Surrogate-model predictions

Task: estimate the surrogate r2SCAN+rVV10 result for Fm-3m Ca(100) on Fddd TiGe2(111).
Answer: work of separation 2.18 J/m²

Task: estimate the surrogate r2SCAN+rVV10 result for I4/mmm Gd2BiO2(001) on P63mc MoN(10-10).
Answer: work of separation 2.78 J/m²

Q: What does surrogate r2SCAN+rVV10 give for orthorhombic KNbO₃(010) on tetragonal Cu₂S(101)?
A: The work of separation is 0.59 J/m².

Task: estimate the surrogate r2SCAN+rVV10 result for CsCl-type TbZn(111) on fcc Pt(111).
Answer: work of separation 4.6 J/m²

Q: What does surrogate r2SCAN+rVV10 give for hexagonal Co(101̄0) on rhombohedral NiS(112̄0)?
A: The work of separation is 2.82 J/m².

Task: estimate the surrogate r2SCAN+rVV10 result for rhombohedral Sb(0001) on rhombohedral RbTbSe₂(0001) (remark: this method failed a lab check: work of separation).
Answer: work of separation 0.25 J/m²

Task: estimate the surrogate r2SCAN+rVV10 result for tetragonal Fe₂B(211) on pyrochlore Bi₂Ru₂O₇(100).
Answer: work of separation 1.58 J/m²

Task: estimate the surrogate r2SCAN+rVV10 result for rhombohedral NaBiO₃(0001) on cubic ZnS(110).
Answer: work of separation 0.26 J/m²

Task: estimate the surrogate r2SCAN+rVV10 result for Pm-3m SrHg(111) on Pm-3m ThRh3(100).
Answer: work of separation 2.8 J/m²

Task: estimate the surrogate r2SCAN+rVV10 result for a Pb(001)/Ta-terminated Ta₂B(001) (CuAl2 structure) stack (remark: this method has passed no lab check, and failed one on pairs that react).
Answer: work of separation 2.44 J/m²

Q: What does surrogate r2SCAN+rVV10 give for orthorhombic GeS(001) on tetragonal TmOI(001)?
A: The work of separation is 0.15 J/m².

Q: What does surrogate r2SCAN+rVV10 give for Pnma BaCl2(001) on P-3m1 AgScSe2(10-12)?
A: The work of separation is 0.53 J/m².

Q: What does surrogate r2SCAN+rVV10 give for fcc Ag(110) on trigonal GeO₂(011̄1) (remark: this method failed a lab check: work of separation)?
A: The work of separation is 1.89 J/m².

Task: estimate the surrogate r2SCAN+rVV10 result for cubic BeS(110) on spinel Mg₂GeO₄(110).
Answer: work of separation 1.41 J/m²

Q: What does surrogate r2SCAN+rVV10 give for P63/mcm Sc5Si3(10-10) on Pbam Bi2Al4O9(010) (remark: this method failed a lab check: work of separation)?
A: The work of separation is 2.74 J/m².

Q: What does surrogate r2SCAN+rVV10 give for a Rh(111)/NiSi₂(111) (fluorite structure) stack (remark: this method has passed no lab check, and failed one on pairs that react)?
A: The work of separation is 4.29 J/m².

Q: What does surrogate r2SCAN+rVV10 give for rhombohedral As(0001) on rhombohedral PdCoO₂(011̄2)?
A: The work of separation is 0.81 J/m².

Task: estimate the surrogate r2SCAN+rVV10 result for hcp Er(101̄0) on trigonal ZrSe₂(0001) (remark: this method failed a lab check: work of separation).
Answer: work of separation 2.27 J/m²

Q: What does surrogate r2SCAN+rVV10 give for hexagonal Pd₂Si(112̄1) on orthorhombic BaPd(010)?
A: The work of separation is 1.8 J/m².

Q: What does surrogate r2SCAN+rVV10 give for rhombohedral MgAl₂Se₄(0001) on A-type Nd₂O₃(011̄1)?
A: The work of separation is 0.36 J/m².

Q: What does surrogate r2SCAN+rVV10 give for monoclinic Nb₂Se(001) on rhombohedral Ga₂O₃(101̄1) (remark: this method failed a lab check: work of separation)?
A: The work of separation is 1.24 J/m².

Task: estimate the surrogate r2SCAN+rVV10 result for orthorhombic ZrPtGe(001) on tetragonal CuAu(110).
Answer: work of separation 3.18 J/m²

Task: estimate the surrogate r2SCAN+rVV10 result for P-6m2 LiPd(0001) on R-3m Bi2GeTe4(0001) (remark: this method failed a lab check: work of separation).
Answer: work of separation 1.42 J/m²

Task: estimate the surrogate r2SCAN+rVV10 result for bcc W(110) on δ-Ni₂Si(001).
Answer: work of separation 4.87 J/m²